Machine-learning estimates for possibly hypothetical materials

| compound | symmetry | system | theory | remark | result |
|---|---|---|---|---|---|
| SrSi on a SiGe(100) substrate | - | - | ML-r2SCAN with HSE06 band edges | this method failed a lab check | electron barrier 0.60 eV |
| C16H14CdCl2O6 | C2/c, monoclinic | - | ML-r2SCAN+rVV10 | - | hole mass 8.0 m_e |
| amorphous Al78La16Si6 oxide | - | - | an ML model of a learned potential | - | density 3.60 g/cm³ |
| amorphous Hf74Pt26 oxynitride with 47% N | - | - | ML-r2SCAN+rVV10 | a learned potential made the glass | formation energy -2.41 eV/atom |
| Zr4ZnSi4(114) surface | C2/m, monoclinic | - | ML-r2SCAN | - | work function 4.16 eV |
| Si0.8Zr0.2O0.33N1.11 glass | - | - | ML-r2SCAN+rVV10 | a learned potential made the glass | density 3.53 g/cm³ |
| AcZnPt2O8 | P-1, triclinic | - | ML-r2SCAN, quasi-harmonic to first order | - | mean linear thermal expansion at 300 K by r2SCAN 6.7 10⁻⁶/K |
| YHf2Ga2 | P4/mbm, tetragonal | - | ML-r2SCAN | - | predicted band gap 0.00 eV |
| HfAuB3(010) surface | Cmcm, orthorhombic | - | ML-r2SCAN | - | surface energy 1.10 J/m² |
| low-temperature Ru2Ge3 | - | As_{Ge} center | ML-HSE06 | further charges may be stable | transition level above valence band (+1/0) 0.84 eV |
| BaZnGeSe4 | Ama2 | (111) surface | ML-r2SCAN+D4 | - | surface energy 0.45 J/m² |
| Ru(0001) on KMgF3(110) (cubic perovskite structure) | - | - | ML-r2SCAN+rVV10 with HSE06 band edges | - | electron barrier 3.57 eV |
| CsMn2I5 | C2/m, monoclinic | - | ML-r2SCAN+rVV10 | - | static permittivity 9.4 |
| Mg15Sb28Se57 glass (at.%) | - | - | ML-r2SCAN with HSE06's shift | a learned potential made the glass; this method failed a lab check | predicted Tauc gap 1.68 eV |
| Mg8ZnN6 | P63/mcm, hexagonal | K_{Mg} center | an ML model of the study of a defect (r2SCAN, against HSE06's band edges, with one trapped carrier's self-interaction removed) | further charges may be stable | defect's formation energy in mid-gap, under the growth that favours it 3.65 eV |
| InSbSiSe5 | P21/c | - | ML-r2SCAN+rVV10 | - | bulk modulus 23.8 GPa |
| LiC(011)/Sr2Nb2O7(010) junction | - | - | ML-r2SCAN+rVV10 | this method failed a lab check | work of separation 0.72 J/m² |
| Zn2ZrTi | P4mm | - | ML-r2SCAN | - | predicted band gap 0.00 eV |
| Nb12TlSb3 | Pmmm, orthorhombic | - | ML-r2SCAN | - | predicted band gap 0.00 eV |
| Cu2ZnN2 | I4/mmm, tetragonal | - | ML-r2SCAN, quasi-harmonic to first order | - | mean linear thermal expansion at 300 K by r2SCAN 9.3 10⁻⁶/K |
| Nb2Ir2GaSb | I-42d | Sn on Sb's site, in the growth that favours it most | ML-r2SCAN with HSE06 band edges | further charges may be stable | formation energy with Fermi level in mid gap 0.15 eV |
| GaVO4 | P42/mmc | - | ML-r2SCAN | without LO-TO splitting | top optical phonon 986 cm⁻¹ |
| La10HfMg6Ag4 | R-3m, rhombohedral | - | ML-r2SCAN | - | plasma frequency 2.20 eV |
| Pnma TiSi(001) on F-43m InP(111)B | - | - | ML-r2SCAN+rVV10 | this method failed a lab check | work of separation 1.97 J/m² |
| ZnZrN2 | R-3m, rhombohedral | Nb_{Zr} center | an ML model of the study of a defect (r2SCAN, against HSE06's band edges) | further charges may be stable | defect's formation energy in mid-gap, under the growth that favours it 0.55 eV |
| Nb3Zn4Ga | P4/mmm, tetragonal | - | ML-r2SCAN | - | bulk modulus 144 GPa |
| Ba2OS | Pmmn, orthorhombic | - | ML-r2SCAN | - | static permittivity 20.4 |
| Ti5Si5Sn3Ge2 | P41, tetragonal | - | ML-r2SCAN | - | plasma frequency 2.90 eV |
| MnPdRhO6(10-10) surface | P-31c, trigonal | - | ML-r2SCAN | - | work function 6.39 eV |
| Zr2PO | R-3m, rhombohedral | - | ML-r2SCAN | - | resistivity at 300 K 50 μΩ cm |
| MgAl2GeN4 | I-42m | - | an ML model of an optimally tuned hybrid | - | predicted band gap 5.26 eV |
| BiPO4 | Pnna | neutral O vacancy, O-rich | ML-r2SCAN | - | defect formation energy 4.14 eV |